These calculated values have been blurred a little, so none is exact.

Applied to Mg$_{Hf}$-C$_{O}$ in ordered Hf$_{0.5}$Zr$_{0.5}$O$_{2}$ (Pc, modeled as an ordered alloy), approximate DFT-r2SCAN gives the (4−/2−) level relative to the valence band maximum as 2.93 eV.
Applied to V$_{O}$ in corundum (Al$_{2}$O$_{3}$), approximate PBE0 gives the (2−/0) level relative to the valence band maximum as about 8.44 eV.
The approximate PBE0 number for the (3−/2−) level relative to the valence band maximum of Zr$_{Al}$-C$_{O}$ in α-Al$_{2}$O$_{3}$ (remark: C_O–Zr_Al(-2) is lower with its parts further apart; C_O–Zr_Al(-2) has rearranged away from the named sites; the host may rearrange around C_O–Zr_Al(-2); C_O–Zr_Al(-3) has rearranged away from the named sites; the host may rearrange around C_O–Zr_Al(-3)) is about 8.44 eV.
Density functional theory with approximate PBE0 puts the (2−/−) level relative to the valence band maximum for V$_{O}$-V$_{Al}$ in rhombohedral perovskite LaAlO$_{3}$ at 5.0 eV.
Note on O vacancy in rutile SnO2 (P42/mnm): (+/2+) level relative to the valence band maximum with approximate DFT-r2SCAN is about 1.58 eV.
In the approximate DFT-r2SCAN description of V$_{O}$-Al$_{Sn}$ in rutile SnO$_{2}$ (P4$_{2}$/mnm) (remark: at or just beyond a band edge in HSE06), the (0/+) level relative to the valence band maximum is 1.9 eV.
System: F$_{i}$-As$_{Si}$ in Si; functional: approximate DFT-r2SCAN; (0/2+) level relative to the valence band maximum: -0.01 eV.
Density functional theory with approximate DFT-HSE06 puts the (3+/4+) level relative to the valence band maximum for N$_{O}$-In$_{Hf}$ in monoclinic HfO$_{2}$ (P2$_{1}$/c) at about 0.87 eV.
Approximate PBE0 | N$_{O}$-Mo$_{In}$ in bixbyite In$_{2}$O$_{3}$ (remark: the host may rearrange around Mo_In–N_O(+4)) | (2+/4+) level relative to the valence band maximum | 0.70 eV
Estimated (0/+) level relative to the valence band maximum for In$_{Hf}$-Al$_{Hf}$ in baddeleyite-type HfO$_{2}$ (remark: the host may rearrange around Al_Hf–In_Hf(+1); a lower state of Al_Hf–In_Hf(+1) may be missing; the host may rearrange around Al_Hf–In_Hf(0)) (approximate DFT-HSE06): 0.48 eV.
For V$_{Si}$-V$_{N}$ in β-Si$_{3}$N$_{4}$ (P6$_{3}$/m), the (0/+) level relative to the valence band maximum expected from approximate DFT-r2SCAN is 0.73 eV.
With approximate DFT-HSE06, the (+/2+) level relative to the valence band maximum for H$_{i}$-S$_{O}$ in α-quartz SiO$_{2}$ (remark: the host may rearrange around S_O–H_i(+2)) is 0.3 eV.
Result for Cl$_{O}$-Cl$_{O}$ in corundum (Al$_{2}$O$_{3}$), approximate PBE0 level, (0/2+) level relative to the valence band maximum: about 7.46 eV.
Q: What is the approximate DFT-r2SCAN (2−/−) level relative to the valence band maximum for O$_{i}$-V$_{Ge}$ in zinc-blende Si$_{0.5}$Ge$_{0.5}$ (modeled as an ordered alloy) (remark: the host may rearrange around v_Ge–O_i(-1); v_Ge–O_i(-2) can rearrange into a lower defect; the host may rearrange around v_Ge–O_i(-2); v_Ge–O_i can rearrange into a lower defect)? A: about 0.74 eV.
Evaluating the (2+/4+) level relative to the valence band maximum for N$_{O}$-F$_{O}$ in ordered Hf$_{0.5}$Zr$_{0.5}$O$_{2}$ (Pc, modeled as an ordered alloy) with approximate PBE0 gives about 1.92 eV.
At the approximate DFT-r2SCAN level, the (0/+) level relative to the valence band maximum for N$_{O}$-Ge$_{Y}$ in cubic Y$_{2}$O$_{3}$ is about 1.05 eV.
